ML estimates for real and hypothetical materials (not calculations).

Ba3Cd2H12 (P-3m1)
functional: ML-r²SCAN + SOC
conduction band spin splitting parameter α_c: 0.0000 eV Å